# Surrogate-model predictions (not calculations)

Calculations on the NiSi₂(110)–Cu₃Au(111) interface with ML-r2SCAN+rVV10 (remark: this method failed a lab check) yield a work of separation of 2.7 J/m². With ML-r2SCAN, we obtain for CaHf₇Se₁₅(13̄2) (P1) a surface energy of 0.4 J/m². Calculations on Tm₃Ni₃Al(131) (Cmcm) with ML-RPBE yield an adsorption energy of CO by RPBE of -1.9 eV. With ML-r2SCAN+rVV10 with HSE06 band edges, we obtain for GaP(110) on a SrS₂(001) substrate a valence offset (film less substrate) of -0.2 eV.